Estimated by a model fitted to DFT

Crystal & Space group & Case & Theory & Remark & Result \\
\hline
beta-gallium(III) oxide & C2/m & carbon–sodium complex (C_O–Na_Ga) & ML-HSE & shallow levels aren't counted & (4+/2+) defect level above the top of the valence band 2.31 eV \\
zinc-blende Si0.5Ge0.5 & - & carbon–copper complex (C_i–Cu_i), ordered alloy & ML-estimated HSE & shallow levels aren't counted & (+/0) defect level above the top of the valence band 0.47 eV \\
alpha-quartz silicon dioxide & P3_221 & tin–vacancy complex (Sn_Si–V_Si) & ML-predicted HSE & - & E_bind (energy released on pairing) for Sn_Si^{×} + V_Si′′ → (Sn_Si-V_Si)′′ 1.91 eV \\
ordered Hf0.5Zr0.5O2 & Pc & gallium–lithium complex (Ga_Zr–Li_Zr), ordered alloy & estimated HSE & - & E_bind (energy released on pairing) for Ga_Zr^{×} + Li_Zr^{×} → (Ga_Zr-Li_Zr)^{×} 1.14 eV \\